Calculated results with some random noise added

Hf0.5Zr0.5O2 in hafnia's polar orthorhombic form, with Hf and Zr in alternate (001) planes, C on O's site next to C on O's site / approximate HSE06 (remark: the host may rearrange around C_O–C_O(+8); C_O–C_O(+8) may not be converged; the host may rearrange around C_O–C_O(+6); C_O–C_O(+6) may not be converged; a level of C_O–C_O may be missing) / +8/+6 level, VBM-referenced 1.25 eV